InGaZnO4(11-20)/rhombohedral InSe(0001) heterojunction by ML-r2SCAN+rVV10 with HSE06 band edges → conduction band offset E_c(InGaZnO4) − E_c(InSe) 0.9 eV
I4/mmm Ca4Sb2O(001) on Aea2 Si2CN4(100) by ML-r2SCAN+rVV10 with HSE06 band edges → conduction band offset E_c(Ca4Sb2O) − E_c(Si2CN4) -1.9 eV
OsP2(101)/cubic GeTe(100) heterojunction by ML-r2SCAN+rVV10 with HSE06 band edges → conduction band offset E_c(OsP2) − E_c(GeTe) 0.3 eV
I-42d AgAlSe2(101) on I-42d SiO2(100) by ML-r2SCAN+rVV10 with HSE06 band edges → conduction band offset E_c(AgAlSe2) − E_c(SiO2) -2.0 eV